Estimates for ideal, clean interfaces

tetragonal Y2BiO2(101) deposited on cubic CoAl(110) / ML-estimated r2SCAN+rVV10 / work of separation per unit area 1.59 J m-2
I-4 ZnAl2Te4(100) on F-43m AlSb(100) / ML-estimated r2SCAN+rVV10 / work of separation per unit area 1.12 J m-2
orthorhombic NaMgF3(001) deposited on cubic SrTiO3(110) / ML-estimated r2SCAN+rVV10 / work of separation per unit area 2.08 J m-2
hexagonal NbAu2(10-10) deposited on cubic HoN(100) / ML-estimated r2SCAN+rVV10 (remark: this method failed a lab check: work of separation) / work of separation per unit area 3.02 J m-2
hexagonal TaSi2(10-11) deposited on rhombohedral RbYS2(0001) / ML-estimated r2SCAN+rVV10 (remark: this method failed a lab check: work of separation) / work of separation per unit area 0.37 J m-2
cubic GaAs(110) deposited on orthorhombic LaAsTe(001) / ML-estimated r2SCAN+rVV10 / work of separation per unit area 0.56 J m-2
P4/mbm V3B2(100) on Fm-3m TbAs(100) / ML-estimated r2SCAN+rVV10 / work of separation per unit area 2.8 J m-2
Pm-3n Mo3Si(111) on P6/mmm MgB2(10-10) / ML-estimated r2SCAN+rVV10 / work of separation per unit area 6.06 J m-2
trigonal Ti3O(0001) deposited on cubic HfB12(111) / ML-estimated r2SCAN+rVV10 / work of separation per unit area 8.7 J m-2
hexagonal Re(10-10) deposited on tetragonal HfH2(112) / ML-estimated r2SCAN+rVV10 / work of separation per unit area 3.45 J m-2
orthorhombic GdAlO3(001) deposited on orthorhombic Sc2Se3(001) / ML-estimated r2SCAN+rVV10 / work of separation per unit area 1.44 J m-2
cubic ScS(100) deposited on rhombohedral Cs2O(0001) / ML-estimated r2SCAN+rVV10 (remark: this method failed a lab check: work of separation) / work of separation per unit area 0.3 J m-2
cubic Cu(111) deposited on tetragonal ZrAl3(001) / ML-estimated r2SCAN+rVV10 / work of separation per unit area 3.25 J m-2
tetragonal Hf2Si(001) deposited on cubic VIr3(111) / ML-estimated r2SCAN+rVV10 / work of separation per unit area 5.16 J m-2
tetragonal Mo2B(001) deposited on cubic ZnS(100) / ML-estimated r2SCAN+rVV10 (remark: this method failed a lab check: work of separation) / work of separation per unit area 2.81 J m-2
I4/mmm In(001) on P63mc KSnAs(10-10) / ML-estimated r2SCAN+rVV10 (remark: this method failed a lab check: work of separation) / work of separation per unit area 0.82 J m-2
cubic LaCd(110) deposited on tetragonal SrHCl(001) / ML-estimated r2SCAN+rVV10 (remark: this method failed a lab check: work of separation) / work of separation per unit area 0.41 J m-2
trigonal ZrS2(0001) deposited on monoclinic Te2O5(10-1) / ML-estimated r2SCAN+rVV10 / work of separation per unit area 0.24 J m-2
cubic HfC(100) deposited on monoclinic Ba3P14(010) / ML-estimated r2SCAN+rVV10 (remark: this method failed a lab check: work of separation) / work of separation per unit area 0.82 J m-2
hexagonal TaB2(10-11) deposited on rhombohedral Y6WO12(10-11) / ML-estimated r2SCAN+rVV10 (remark: this method failed a lab check: work of separation) / work of separation per unit area 1.39 J m-2
hexagonal CdBr2(0001) deposited on cubic GaAs(111)B / ML-estimated r2SCAN+rVV10 / work of separation per unit area 0.23 J m-2
cubic Li(100) deposited on rhombohedral CuRhO2(01-12) / ML-estimated r2SCAN+rVV10 (remark: this method failed a lab check: work of separation) / work of separation per unit area 2.66 J m-2
I4/mcm Mo5Si3(101) on I4/mcm Mo5Ge3(101) / ML-estimated r2SCAN+rVV10 / work of separation per unit area 4.62 J m-2
Fm-3m Na2O(111) on P-3m1 SnSe2(0001) / ML-estimated r2SCAN+rVV10 / work of separation per unit area 0.45 J m-2